Hf2FeU [Fm-3m] / ML-DFT-r2SCAN / bulk modulus: 111 GPa
MnIr3Al2 [P-3m1], (0001) surface / an ML model of the study of adsorption in HSE06+D4 (starting from r2SCAN's structures) / adsorption energy of O by HSE06+D4: 0.14 eV
AgZn2BS4 [I-42m], Ag–Zn exchange defect, charge: 0 / ML-DFT-r2SCAN / energy to exchange two nearby atoms: 0.46 eV
Li2HSiTe3O12F [Cm] / ML-HSEsol / estimated band gap: 3.20 eV
Ba3SeSO9(110) slab [C222_1] / ML-r2SCAN+rVV10 / surface energy: 0.60 J/m2
NbI [P-6m2] / ML-DFT-r2SCAN (remark: without LO-TO splitting) / highest zone-center phonon: 240 cm-1
Ba16Ca8Ni3(110) slab [F-43m] / ML-DFT-r2SCAN / work function: 2.43 eV
Ta2Sc3Sn [P6_3/mmc] / ML-DFT-r2SCAN / bulk modulus: 100 GPa
CaZnSi [Pnma], (210) surface / ML-DFT-r2SCAN / work function: 3.58 eV
CuCa19SnGe19N40 [P1], neutral Cu vacancy, Cu-rich / ML-DFT-r2SCAN / formation energy: 2.09 eV
amorphous La81Si12Ba7 oxide / ML-DFT-r2SCAN (remark: a learned potential made the glass) / static dielectric constant: 23.3
Na2SiTe3 [Cmc2_1] / ML-DFT-r2SCAN / estimated band gap: 1.72 eV
crystalline MoC on amorphous Al2O3 with 7 O/nm² between them / ML-DFT-r2SCAN (remark: a learned potential made the glass; this method failed a lab check) / effective work function: 5.03 eV
YReB4(101) slab [Pbam] / ML-RPBE / adsorption energy of H by RPBE: -1.04 eV
ZnCd3S4 [I-42m], Cd self-interstitial / ML-r2SCAN+rVV10 with HSE06 band edges (remark: further charges may be stable) / transition level above valence band (+1/0): 2.22 eV
AgCd3GaS5 [P1], (001) surface / ML-r2SCAN+rVV10 / surface energy: 0.56 J/m2